About these data: all values are estimated by a machine-learned model of the named method and are neither calculated nor measured. Some random noise has been added.

ML-r²SCAN+rVV10 | an overlayer of In (101) on TaSi2 (11-21) with 1.00 ML of Ti at the buried interface (remark: this method has passed no lab check, and failed one on pairs that react) | interfacial work of separation | 2.4 J m-2
If you need the work of separation (relaxed separated slabs minus the joined interface, per unit area, with the impurity on its preferred side) for an interface holding Mn at 0.89 monolayer coverage between W (110) and B-terminated Mo2B (001) (remark: this method has passed no lab check, and failed one on pairs that react), ML-r²SCAN+rVV10 gives 6.1 J m-2.
For the interface between TiN (001) and NiGe (111) containing B at 1/4 monolayer coverage (remark: not checked against measurements), the impurity-modified work of separation at the ML-r2SCAN level of theory is 1.14 J m-2.
The predicted work of adhesion (energy per area to part the interface into relaxed surfaces, leaving the impurity where the energy is lower) for a film of Cr (110) on rutile-type TiO2 (100) with C at an areal density of 6.2 nm^-2 at the interface (remark: this method failed a lab check: a work of adhesion's change between two substrates), using ML-r²SCAN+rVV10, is 1.3 J m-2.
ML-r²SCAN+rVV10 | the Cd (0001)/B-terminated NbB2 (0001) interface after the addition of 8.6 B atoms per square nanometre (remark: this method has passed no lab check, and failed one on pairs that react) | film-substrate work of separation (including relaxation, with the impurity remaining on the surface where it is more stable) | about 1.3 J m-2
The separation energy per unit area (after relaxation, impurity kept on the side that minimizes the energy) that ML-r²SCAN+rVV10 assigns to the W (110)/LaAlO3 (11-20) boundary decorated with an amount of O equivalent to 0.58 ML (remark: this method failed a lab check: a work of adhesion's change between two substrates) is about 1.99 J m-2.
Method: ML-r2SCAN; property: work of adhesion (energy per area to part the interface into relaxed surfaces, leaving the impurity where the energy is lower); structure: the Os (0001)-on-W-terminated WC (0001) interface carrying O at a coverage of 0.62 ML (remark: not checked against measurements); value: 1.23 J m-2.
The predicted separation energy per unit area (after relaxation, impurity kept on the side that minimizes the energy) for Ni (111) deposited over 3.4 atoms of F per square nanometre on ZrSiO4 (101) (remark: this method failed a lab check: a work of adhesion's change between two substrates), using ML-r²SCAN+rVV10, is 1.1 J m-2.
ML-r2SCAN relaxed work of adhesion for a film of Cr (110) on Y2O3 (110) with O impurities at 5.1e14 cm⁻² at the interface (remark: not checked against measurements): 0.99 J m-2.
